# Estimates from a network trained on simulations for known or invented materials (not first-principles results)

NbN(100) (Fm-3m) deposited on InSb(110) (F-43m) | ML-r2SCAN+rVV10 with HSE06 band edges (remark: this method failed a lab check) | electron barrier: -0.02 eV
ScSb(100) (Fm-3m) deposited on AlN(11-20) (P6_3mc), lattice match 2 | ML-r2SCAN+rVV10 with HSE06 band edges (remark: this method failed a lab check) | electron barrier: 2.56 eV
Pmmn CuTe(001) on P63mc CdSe(10-10), fit 3 | ML-r2SCAN+rVV10 with HSE06 band edges (remark: this method failed a lab check) | electron barrier: 0.34 eV
NbSe3(10-1) (P2_1/m) deposited on Ag3AsS3(11-20) (R3c) | ML-r2SCAN+rVV10 with HSE06 band edges (remark: this method failed a lab check) | electron barrier: 1.47 eV
InTe(100) (Fm-3m) deposited on NaHF2(11-20) (R-3m) | ML-r2SCAN+rVV10 with HSE06 band edges (remark: this method failed a lab check) | electron barrier: 3.59 eV
NbP(001) (I4_1md) deposited on Si(110) (Fd-3m) | ML-r2SCAN+rVV10 with HSE06 band edges (remark: this method failed a lab check) | electron barrier: 0.66 eV
P-6m2 MoP(10-10) on P-31m InSiTe3(0001) | ML-r2SCAN+rVV10 with HSE06 band edges (remark: this method failed a lab check) | electron barrier: 0.24 eV
Im-3m K(100) on R-3 ZnGeO3(0001) | ML-r2SCAN+rVV10 with HSE06 band edges (remark: this method failed a lab check) | electron barrier: 0.04 eV
Im-3m Fe(110) on Fd-3m C(110), fit 2 | ML-r2SCAN+rVV10 with HSE06 band edges (remark: this method failed a lab check) | electron barrier: 4.24 eV
Rh(111) (Fm-3m) deposited on BiGaO3(100) (Pcca), lattice match 2 | ML-r2SCAN+rVV10 with HSE06 band edges (remark: this method failed a lab check) | electron barrier: 0.93 eV
Ag3Sn(100) (Pmmn) deposited on CuGaO2(01-12) (R-3m) | ML-r2SCAN+rVV10 with HSE06 band edges (remark: this method failed a lab check) | electron barrier: 0.86 eV
Co2Si(101) (Pnma) deposited on Na2Te(110) (Fm-3m), lattice match 2 | ML-r2SCAN+rVV10 with HSE06 band edges (remark: this method failed a lab check) | electron barrier: 0.50 eV
Ru2Si(001) (Pnma) deposited on KZnF3(100) (Pm-3m) | ML-r2SCAN+rVV10 with HSE06 band edges (remark: this method failed a lab check) | electron barrier: 2.78 eV
Zr2InN(0001) (P6_3/mmc) deposited on CdS(100) (F-43m) | ML-r2SCAN+rVV10 with HSE06 band edges (remark: this method failed a lab check) | electron barrier: 0.37 eV
P63/mmc Mg(0001) on P63mc GaN(10-10) | ML-r2SCAN+rVV10 with HSE06 band edges (remark: this method failed a lab check) | electron barrier: 1.21 eV
I4/mcm Co2B(101) on P3121 GeO2(10-11) | ML-r2SCAN+rVV10 with HSE06 band edges (remark: this method failed a lab check) | electron barrier: 1.14 eV
Ti2AlC(0001) (P6_3/mmc) deposited on K2O(111) (Fm-3m) | ML-r2SCAN+rVV10 with HSE06 band edges (remark: this method failed a lab check) | electron barrier: 2.50 eV
P63/mmc AuSn(0001) on Fm-3m Mg2C(111) | ML-r2SCAN+rVV10 with HSE06 band edges (remark: this method failed a lab check) | electron barrier: 0.66 eV
Pm-3m LaPb3(100) on R-3m RbNdS2(0001) | ML-r2SCAN+rVV10 with HSE06 band edges (remark: this method failed a lab check; 4f levels left out) | electron barrier: 2.70 eV
Al(110) (Fm-3m) deposited on C(110) (Fd-3m), lattice match 3 | ML-r2SCAN+rVV10 with HSE06 band edges (remark: this method failed a lab check) | electron barrier: 4.29 eV
ThGe(100) (Fm-3m) deposited on GaN(0001)B (P6_3mc), lattice match 3 | ML-r2SCAN+rVV10 with HSE06 band edges (remark: this method failed a lab check) | electron barrier: 0.92 eV
YbSi2(11-20) (P6/mmm) deposited on NaBr(100) (Fm-3m) | ML-r2SCAN+rVV10 with HSE06 band edges (remark: this method failed a lab check) | electron barrier: 1.56 eV
MoSi2(101) (I4/mmm) deposited on CuGaSe2(110) (I-42d) | ML-r2SCAN+rVV10 with HSE06 band edges (remark: this method failed a lab check) | electron barrier: 0.24 eV
Pb(110) (Fm-3m) deposited on ThOS(001) (P4/nmm), lattice match 2 | ML-r2SCAN+rVV10 with HSE06 band edges (remark: this method failed a lab check) | electron barrier: -0.23 eV